Estimates for ideal, clean interfaces

estimated r2SCAN+rVV10 gives Cr(100) on a CaTi<sub>2</sub>O<sub>4</sub>(001) substrate an interfacial work of separation of 2.09 J/m².

estimated r2SCAN+rVV10 predicts that Nb(100) on an In(110) substrate has an interfacial work of separation of 3.09 J/m².